{"compound": "NiB4Ir(100) surface", "space_group": "P2/m, monoclinic", "method": "ML-r2SCAN meta-GGA", "electron work function [eV]": 5.16}
{"compound": "amorphous Si67Mg26Sc7 oxynitride with 18% N", "method": "ML-r2SCAN meta-GGA", "remark": "a learned potential made the glass", "formation energy E_f [eV/atom]": -2.59}
{"compound": "amorphous Si0.57Al0.26Sr0.17OxNy (N/(N+O) = 0.23)", "method": "ML-HSE06 hybrid DFT", "remark": "a learned potential made the glass", "predicted band gap including tail states [eV]": 4.50}
{"compound": "thallium(0001)/single-layer indium monoselenide contact", "method": "ML-r2SCAN+rVV10 with HSE06 band edges", "remark": "this method failed a lab check", "φ_Bn [eV]": 0.04}